A fitted model's guesses for real and hypothetical materials (not first-principles results)

With ML-r2SCAN meta-GGA, we obtain for glassy SiO2-ZnO-WO3 (37 mol% ZnO and 23 mol% WO3, balance SiO2) (remark: a learned potential made the glass) an ε(0) of 7.6. With ML-r2SCAN+rVV10, we obtain for SiC(111)B [F-43m] with a trigonal La2O3(0001) overlayer (remark: this method failed a lab check) a work of separation W_sep of 2.12 J m⁻². Calculations on Ge vacancy (V_Ge) diffusion in Ni9Ge [#65] (path: the easiest) with ML-r2SCAN on a learned potential's paths yield a migration energy barrier of 1.45 eV. Calculations on BiCe3O4Cl4 [#25] (T = 300 K) with ML-r2SCAN+U yield a phonon thermal conductivity of the isotopically pure crystal of 2.29 W/mK. With ML-r2SCAN meta-GGA, we obtain for a (11-20)-oriented GaY4AsSe2 surface [#160] a specific surface energy of 0.95 J m⁻². Calculations on a (231)-oriented InKGe4Se8S2 surface [#82] (from the bulk band edges) with ML-r2SCAN+rVV10 yield an ionization potential (IP) of 6.20 eV. Calculations on ZnBaO2 [#152] with ML-r2SCAN0 (remark: without LO-TO splitting) yield a maximum zone-center phonon frequency (no LO-TO splitting) of 656 cm-1. Calculations on NbNaRb2Te4 [#9] with ML-r2SCAN+rVV10 yield an estimated E_g of 1.23 eV. With ML-r2SCAN meta-GGA, we obtain for Pt2Au13 [P-1] a ΔE_f of 0.02 eV/atom. With ML-r2SCAN meta-GGA, we obtain for a neutral vacancy on the Mn sublattice (V_Mn) in Sn6Rh4Mn [#121] (Mn-rich regime) a defect formation enthalpy ΔH_f of 0.60 eV. With ML-r2SCAN+rVV10, we obtain for LuMg(111) with a Cu3TaSe4(100) overlayer (remark: this method failed a lab check) a work of separation W_sep of 2.14 J m⁻². Calculations on amorphous Hf52Si36Ga12 oxide with ML-r2SCAN meta-GGA (remark: a learned potential made the glass) yield an ε(0) of 11.0. Calculations on a ZrCu5/ZnTe(001) Schottky contact with ML-r2SCAN with HSE06 band edges (remark: this method failed a lab check) yield an n-type Schottky barrier of 1.13 eV. With ML-r2SCAN meta-GGA, we obtain for ordered Ca3In1.5Al0.5 [#11] a shear modulus of 18.8 GPa. Calculations on LaNiSO7H3 [#62] with ML-r2SCAN+U and HSE06 yield a clamped-ion dielectric permittivity ε(∞) of 2.91. Calculations on LaMg3MnHgSe5S [I-4] with ML-r2SCAN and HSE06 yield an ε_s of 12.2. Calculations on glassy Al33Ge18Sb16Te33 with ML-r2SCAN with HSE06's shift (remark: a learned potential made the glass; this method failed a lab check) yield an estimated E_g (Tauc) of 0.91 eV. Calculations on a (311)-oriented Ni7Re surface [#225] with ML-r2SCAN meta-GGA yield a specific surface energy of 2.55 J m⁻². With ML-r2SCAN with HSE06 band edges, we obtain for Ba on O's site in ScAlTeO6 [P-31c] (in the growth that favours it most) (remark: further charges may be stable) a formation energy (E_F = E_g/2) of 6.25 eV. Calculations on ZnSi2O5 [P-1] with ML-r2SCAN, quasi-harmonic to first order yield a mean linear thermal expansion coefficient at 300 K from r2SCAN of 6.8 10⁻⁶/K. With ML-r2SCAN with HSE06 band edges, we obtain for In on Zn's site in Zn2Si2AsP3 [C2] (remark: further charges may be stable) a trap level E_t − E_v (0/-) of 2.03 eV. Calculations on the In0.375Al0.625As0.625P0.375/In0.25Ga0.75As heterojunction, strained to InP (001) with ML-HSE06+SOC (remark: this method failed a lab check) yield a valence band offset of In0.375Al0.625As0.625P0.375 with respect to In0.25Ga0.75As of -0.46 eV. Calculations on a (310)-oriented GaY5Se4 surface [#87] with ML-r2SCAN meta-GGA yield a work function of 2.96 eV. Calculations on GaBe3AsSe3 [#31] with ML-HSE06 hybrid DFT yield a ΔE_f of -0.76 eV/atom.